At the ML-r²SCAN+rVV10 level, MgCu₂GeTe₄ [P-42m, tetragonal] (T/K = 300) shows a heat capacity at constant volume (C_v) of 1.41 MJ/(m³ K).

According to ML-r²SCAN with spin–orbit coupling, PdCs₂Br₃F [Amm2, orthorhombic] has a r2SCAN band gap with spin-orbit coupling of 1.53 eV.

According to ML-HSE06 hybrid DFT, KAl₃N₆ [Pmn2₁, orthorhombic] has a predicted E_g^dir of 3.52 eV.

At the ML-r2SCAN meta-GGA level, Bi₂SrS₄ [I422, tetragonal] shows an electron effective mass in the ab plane of 0.36 mₑ.

At the ML-r²SCAN+rVV10 level, the rhombohedral Ga₇Te₁₀(01-12)/hexagonal ZnS(11-20) interface shows an interfacial dipole energy of -0.13 eV.

At the ML-r2SCAN meta-GGA level, ZnNi₃Y₄ [P-4m2, tetragonal] shows a reflectance at a wavelength of 650 nm of 56.3 %.

At the ML-r²SCAN+rVV10 level, Fe(110) on YF3(010) (β-YF3 structure) (remark: this method failed a lab check) shows a W_ad (capped at 2γ_metal) of 0.58 J/m2.

According to ML-r2SCAN meta-GGA, Cd2TaMg [P4/mmm] has a hyperbolic spectral bandwidth Δ(ħω) of 0.000 eV.